Estimates for ideal, clean interfaces

Ce(111) on TiAl-ended Ti3AlN(001) (antiperovskite structure) by ML-r2SCAN+rVV10 (remark: this method has passed no lab check, and failed one on pairs that react) → work of separation 2.53 J/m²